Neural-network predictions for possibly hypothetical materials.

Crystal & Symmetry & Case & Functional & Remark & Result \\
\hline
orthorhombic Sm$_2$Ir$_2$In & Immm & (001) facet & ML-DFT (PBEsol) & - & work function 2.41 eV \\
glassy Zn$_{0.37}$Ti$_{0.34}$Si$_{0.21}$Y$_{0.08}$O$_x$ & - & - & ML-r²SCAN+rVV10 & a learned potential made the glass & Young's modulus 98 GPa \\
monoclinic ZnP$_3$O$_9$ & Cc & (010) facet & ML-r²SCAN+D4 & - & work function 7.14 eV \\
glassy Al$_{0.5}$Hf$_{0.38}$La$_{0.12}$O$_x$ & - & - & ML-r2SCAN meta-GGA & a learned potential made the glass & static dielectric constant 14.8 \\
P212121 Ag2GeO3(001) on I-42d CuGaSe2(101), fit 2 & - & - & ML-r²SCAN+rVV10 with HSE06 band edges & - & valence offset (film less substrate) -0.64 eV \\
1L-GeS in contact with graphite & - & - & ML-r²SCAN+rVV10 with HSE06 band edges & this method failed a lab check & electron barrier 1.55 eV \\
trigonal Rb$_3$AcNb$_2$O$_8$ & P$\bar{3}$m1 & (0001) facet & ML-r2SCAN meta-GGA & - & surface energy 0.33 J/m2 \\
orthorhombic YRh$_4$Ge$_2$ & Pnma & - & ML-DFT (PBEsol) & - & phonon-limited resistivity at 300 K 74 μΩ cm \\
crystalline PdRu on a-SiO$_2$ & - & - & ML-r2SCAN meta-GGA & a learned potential made the glass & unrelaxed work of separation 0.53 J/m² \\
rhombohedral Ti$_2$V$_3$Cr & R$\bar{3}$m & (0001) facet & ML-r2SCAN meta-GGA & - & work function 3.36 eV \\
ZnGa2SiP4 & I-4m2 & temperature: 300 & ML-r2SCAN meta-GGA & - & mean lattice thermal conductivity with one isotope of each element at 300 K by the Boltzmann equation in r2SCAN 46 W/(m K) \\
Pnma SrNbO3(010) on R-3m RbNdSe2(10-14) & - & - & ML-r²SCAN+rVV10 & this method failed a lab check & work of separation 1.23 J/m² \\
cubic La$_2$Pd$_2$O$_7$ & Fd$\bar{3}$m & - & ML-r²SCAN+rVV10 & - & shear modulus 77 GPa \\
glassy B$_{0.63}$Ge$_{0.2}$Si$_{0.17}$O$_x$ & - & - & ML-r²SCAN with HSE06's shift & a learned potential made the glass; this method failed a lab check & predicted Tauc gap 6.43 eV \\
P63/mmc MoSe2(0001) on P63/mmc InGaO3(11-20), fit 2 & - & - & ML-r²SCAN+rVV10 & this method failed a lab check & work of separation 0.47 J/m² \\
trigonal CdMn$_2$Br$_6$ & P$\bar{3}$1m & - & ML-HSE06 hybrid DFT & - & predicted band gap 3.92 eV \\